These calculated values have been blurred a little, so none is exact.

According to approximate HSE06, the pairing energy (positive = bound) for Hf_Y× + N_O′ → (Hf_Y–N_O)′ for the Hf-N pair (Hf_Y–N_O) in C-type yttrium(III) oxide equals about 0.62 eV.
In the case of Al interstitial migration in indium(III) phosphide (InP) (3+ charge state), the energy barrier for three-dimensional migration from approximate r2SCAN is about 1.31 eV.
The short answer is that the approximate r2SCAN minimum energy found with respect to the nearest pair for charge 0 and defect–defect distance 3.56 Å for the Mg-O pair (Mg_C–O_C) in carbon (C) (Fd-3m) is about 4.98 eV.
The table lists the approximate r2SCAN pairing energy (positive = bound) for Hf_Al• + V_Al′′′ → (Hf_Al–V_Al)′′ for the Hf-vacancy pair (Hf_Al–V_Al) in aluminium nitride (AlN) (remark: v_Al can rearrange into a lower defect) as about 1.94 eV.
The pairing energy (positive = bound) for neutral pair from neutral constituents for the Mo-vacancy pair (Mo_In–V_In) in bixbyite indium sesquioxide, according to approximate HSE06, is about 4.30 eV.
In the approximate HSE06+SOC description of In0.1875Al0.625Ga0.1875N/In0.125Al0.875N on GaN(0001), the CBM of In0.125Al0.875N relative to In0.1875Al0.625Ga0.1875N is about 0.38 eV.
Density functional theory with approximate r2SCAN+rVV10 with HSE06 band edges puts the electron injection barrier for Cu(001) on top of CaWO4(001) at about 0.65 eV.
The approximate r2SCAN value of the pairing energy (positive = bound) for La_Al× + O_i′′ → (La_Al–O_i)′′ for La on Al's site next to interstitial O in alpha-Al2O3 (R-3c) is 0.4 eV.
